Estimates, from a fitted model

Columns: ML-estimated band gap [eV]; ML-estimated temperature of fusion [K]; ML-estimated enthalpy of formation [eV/atom]; ML-estimated hardness [gigapascals]; ML-estimated average volume per atom [Å³/atom]
Al2Ge3H6Sr2, 1.5 880 -0.34 3.59 15.57
RuSi0.43Ge0.57, 0.19 1800 -0.49 10.3 13.52
GaSb0.4As0.6, 0.8 1100 -0.32 5.4 24.9
CoC2O4, 3.7 970 -1.31 4.30 10.78
Al2Rb2As2O7, 4.9 1200 -2.39 3.48 17.15
CsBSe2, 2.9 770 -0.79 1.21 32.5
Zn3Nd2O6, 3.7 1800 -2.69 7.0 12.96
Cu0.4Pd0.6F2, 2.9 1000 -1.72 2.85 12.76
Zr2Ba3Te7, 0.28 1600 -1.52 1.60 35.3
VNiAgO4, 2.1 1300 -1.63 5.3 11.82
orthorhombic Sr0.7Ba0.3HfO3 (Pnma, No. 62), 5.8 2900 -3.72 9.8 13.95
MnC4O6, 4.2 720 -1.25 3.12 13.18
AgAuSe4 (P21/m), 0.67 830 -0.08 1.48 23.1
Pb0.8Ba0.2S, 1.3 1300 -0.89 1.07 27.4
SnGaNaS4, 2.8 970 -0.87 1.88 25.2
triclinic AuY3S6 (P-1, No. 2), 1.9 1600 -1.81 3.52 22.6
SnLi3RbO4, 4.3 1300 -2.06 3.65 12.89
Al1.3Co1.7O4, 3.0 2100 -2.33 13.7 9.52
ScDyTe3, 0.46 1600 -1.49 2.08 29.7
Zr0.92Ti0.08S3, 1.8 1500 -1.57 3.32 20.4
Zn3Al2LaSb2P3, 0.64 1400 -0.58 3.96 22.6
Sb2S2.4Se0.6, 1.5 820 -0.28 0.88 24.9
Cu2GeS2.5Se0.5, 1.5 1100 -0.36 3.27 19.03
La2Sr2Na2GeSe7, 2.3 1400 -1.78 2.09 27.5
ZrAgCuSe3, 0.9 1200 -0.84 1.72 21.9
CaFeMo3O8, 0.9 1600 -2.21 8.3 11.36
Na0.5Ge0.3Si0.7Pb1.75S4, 2.2 1000 -0.71 1.50 24.2
Al2MgSe4, 3.5 1400 -1.24 2.60 23.8
TiSe6Br2, 1.3 650 -0.55 0.98 26.9
Ba0.85Zn0.15HgSe2, 1.5 1200 -1.19 1.16 29.6
Zn4MoP3, 1.0 1400 -0.34 5.0 17.17
AlCd2Cu0.04Ag0.96Se4, 1.8 1300 -0.69 1.65 25.9